## TlKGeSe3 in C2/m, monoclinic
ML-HSE06 hybrid DFT results
estimated energy gap: 1.95 eV

## LaMg(111) (Pm-3m) deposited on MoO3(100) (Pnma)
ML-r2SCAN+rVV10 with HSE06 band edges results
remark: this method failed a lab check
Φ_Bn: 0.11 eV

## SnClF in P21/c, (101) surface
ML-r2SCAN meta-GGA results
surface formation energy: 0.11 J m⁻²

## Pt14PTe13 in R3, rhombohedral
ML-r2SCAN meta-GGA results
enthalpy of formation: -0.30 eV per atom

## film of ScGa on GaN(000-1)
ML-r2SCAN with HSE06 band edges results
remark: this method failed a lab check
Φ_Bn: 0.66 eV

## Se-Si-Ge glass (17 at.% Si and 9 at.% Ge, balance Se)
ML-r2SCAN+D3 results
remark: a learned potential made the glass
estimated bandgap energy with band tails omitted: 1.95 eV

## Be4ZnS5 in R3m, Zn on Be's site, in the growth that favours it most
ML-r2SCAN with HSE06 band edges results
remark: further charges may be stable
formation energy for E_F in the middle of the band gap: 0.01 eV

## film of La3Te4 on 4H-SiC(000-1)
ML-r2SCAN meta-GGA results
interface energy per unit area: 2.02 J m⁻²